Machine-learning estimates for real and hypothetical materials:

Formula; Functional; Remark; Formation energy E_f [eV/atom]
amorphous Al52Zr29Si15Y4 oxynitride with 46% N; ML-r2SCAN+rVV10; a learned potential made the glass; -2.4
amorphous yttrium lead titanium oxide (Y0.57Pb0.36Ti0.07O1.355); ML-r2SCAN+rVV10; a learned potential made the glass; -3.0
amorphous Zr88Co6Hf6 oxide; ML-r2SCAN+rVV10; a learned potential made the glass; -3.6
a-Ti-Ba-O (cation ratio Ti:Ba = 89:11); ML-r2SCAN+rVV10; a learned potential made the glass; -3.3
amorphous silicon aluminum oxynitride (Al/(Si+Al) = 0.12, N/(N+O) = 0.71); ML-r2SCAN+rVV10; a learned potential made the glass; -1.6
a-Te-Se-Sb (17 at.% Se and 8 at.% Sb, balance Te); ML-r2SCAN+rVV10; a learned potential made the glass; 0.1
a-H-Fe (47 at.% Fe, balance H, ρ = 2.115 g/cm³); ML-r2SCAN+rVV10; a learned potential made the glass; 0.2
amorphous lanthanum zirconium silicon tantalum oxide (La0.32Zr0.31Si0.23Ta0.14O1.91); ML-r2SCAN+rVV10; a learned potential made the glass; -3.5